| Crystal | Space group | Case | Method | Remark | Result |
|---|---|---|---|---|---|
| LaBiCu2O2Se2 | P4mm | interstitial H | ML-r2SCAN with HSE06 band edges | further charges may be stable | (+1/0) defect level above the top of the valence band 1.01 eV |
| La$_{4}$Zn$_{3}$NiO$_{12}$ | P2$_{1}$/m, no. 11 | neutral zinc vacancy (VZn), Zn-rich | ML-r2SCAN+U | - | defect formation enthalpy ΔH$_{f}$ 4.88 eV |
| TiAg$_{7}$K$_{2}$ | Cmce, no. 64 | - | ML-r²SCAN | - | E$_{f}$ 0.04 eV/atom |
| Ge7Mg25 | P1 | neutral Mg vacancy, Mg-rich | ML-r²SCAN | - | defect formation enthalpy ΔH$_{f}$ 0.00 eV |